{"formula": "C4H9NO3", "sg": "P212121", "case": "interstitial H, in the growth that favours it most", "xc": "ML-r²SCAN with HSE06 band edges", "remark": "further charges may be stable", "formation energy with the Fermi level at midgap [eV]": 1.69}
{"formula": "orthorhombic Na2MgZnGe2P5", "sg": "Pbcn, No. 60", "case": "Mg-site Li", "xc": "an ML model of the study of a defect (r²SCAN, against HSE06's band edges)", "remark": "further charges may be stable", "defect formation enthalpy at mid-gap E_F under the growth conditions most favourable to the defect [eV]": 0.35}
{"formula": "tetragonal InAlP2", "sg": "I-42d, No. 122", "case": "interstitial N atom, in the growth that favours it most", "xc": "ML-r²SCAN with HSE06 band edges", "remark": "further charges may be stable", "formation energy with the Fermi level at midgap [eV]": 3.38}
{"formula": "triclinic ZnIn2TeSe3", "sg": "P1, No. 1", "case": "interstitial H atom, in the growth that favours it most", "xc": "ML-r²SCAN+rVV10 with HSE06 band edges", "remark": "further charges may be stable", "formation energy with the Fermi level at midgap [eV]": 1.33}
{"formula": "monoclinic Bi2O2(SO4)", "sg": "C2/c, No. 15", "case": "interstitial Li atom", "xc": "an ML model of the study of a defect (r²SCAN, against HSE06's band edges)", "remark": "further charges may be stable", "defect formation enthalpy at mid-gap E_F under the growth conditions most favourable to the defect [eV]": 1.23}
{"formula": "rhombohedral Li4Mn3O8", "sg": "R-3m, No. 166", "case": "O vacancy, in the growth that favours it most", "xc": "ML-r²SCAN with HSE06 band edges", "remark": "further charges may be stable", "formation energy with the Fermi level at midgap [eV]": 1.03}
{"formula": "half-Heusler ThPtSn", "case": "Th vacancy, in the growth that favours it most", "xc": "ML-r²SCAN with HSE06 band edges", "remark": "further charges may be stable", "formation energy with the Fermi level at midgap [eV]": 2.43}
{"formula": "orthorhombic Rb3RuO3", "sg": "Cmcm, No. 63", "case": "Rb-site Ba", "xc": "an ML model of the study of a defect (r²SCAN, against HSE06's band edges)", "remark": "further charges may be stable", "defect formation enthalpy at mid-gap E_F under the growth conditions most favourable to the defect [eV]": 0.54}
{"formula": "orthorhombic V2O5", "sg": "Pnma, No. 62", "case": "vanadium-site Mn", "xc": "an ML model of the study of a defect (r²SCAN+rVV10, against HSE06's band edges)", "remark": "further charges may be stable", "defect formation enthalpy at mid-gap E_F under the growth conditions most favourable to the defect [eV]": 1.65}
{"formula": "orthorhombic Ba2In2O5", "case": "interstitial Ba, in the growth that favours it most", "xc": "ML-r²SCAN with HSE06 band edges", "remark": "further charges may be stable", "formation energy with the Fermi level at midgap [eV]": 1.54}
{"formula": "monoclinic Ca5ZnO6", "sg": "C2/m, No. 12", "case": "O-site I, in the growth that favours it most", "xc": "ML-r²SCAN with HSE06 band edges", "remark": "further charges may be stable", "formation energy with the Fermi level at midgap [eV]": 3.01}
{"formula": "orthorhombic LuTaO4", "sg": "Pnc2, No. 30", "case": "interstitial O, in the growth that favours it most", "xc": "ML-r²SCAN with HSE06 band edges", "remark": "further charges may be stable", "formation energy with the Fermi level at midgap [eV]": 2.30}
{"formula": "trigonal BaMn2As2", "sg": "P-3m1, No. 164", "case": "As vacancy, in the growth that favours it most", "xc": "ML-r²SCAN with HSE06 band edges", "remark": "further charges may be stable", "formation energy with the Fermi level at midgap [eV]": 1.78}
{"formula": "tetragonal BaSr2BO4F", "sg": "I4/mcm, No. 140", "case": "Ba vacancy, in the growth that favours it most", "xc": "ML-r²SCAN with HSE06 band edges", "remark": "further charges may be stable", "formation energy with the Fermi level at midgap [eV]": -0.68}
{"formula": "orthorhombic CdZnO2", "sg": "Pna2_1, No. 33", "case": "O-site Cl, in the growth that favours it most", "xc": "ML-r²SCAN with HSE06 band edges", "remark": "further charges may be stable", "formation energy with the Fermi level at midgap [eV]": -0.57}
{"formula": "orthorhombic AgNiSbS3", "sg": "P2_12_12_1, No. 19", "case": "Ag-site Ba, in the growth that favours it most", "xc": "ML-r²SCAN with HSE06 band edges", "remark": "further charges may be stable", "formation energy with the Fermi level at midgap [eV]": 1.51}